{"formula": "cubic Th", "sg": "Fm-3m", "xc": "ML-PBEsol+SOC", "intrinsic resistivity at 300 K [μΩ cm]": 13}
{"formula": "amorphous P33Si7Se60", "xc": "ML-r2SCAN+rVV10", "remark": "a learned potential made the glass", "mass density [g/cm^3]": 3.6}
{"formula": "cubic F3KV", "sg": "Pm-3m", "case": "(111)-oriented surface", "xc": "ML-r²SCAN", "valence band maximum below the vacuum level [eV]": 2.8}
{"formula": "Ca2Hg3O6(O2)", "sg": "I-42m", "case": "(103) surface", "xc": "ML-r²SCAN", "valence band maximum below the vacuum level [eV]": 5.7}
{"formula": "Si0.56La0.35Ti0.09Ox glass", "xc": "ML-r²SCAN", "remark": "a learned potential made the glass", "ΔE_f [eV atom⁻¹]": -3.2}
{"formula": "trigonal BaGe2In2", "sg": "P-3m1", "case": "(10-11)-oriented surface", "xc": "ML-r²SCAN", "work function [eV]": 3.4}
{"formula": "Os solute in Ni at 900 K", "xc": "ML-r²SCAN", "ΔG_seg (bulk → GB) [eV]": -0.2}
{"formula": "amorphous Se50Al33In17 oxide", "xc": "ML-r2SCAN+rVV10", "remark": "a learned potential made the glass", "energy of formation [eV atom⁻¹]": -1.9}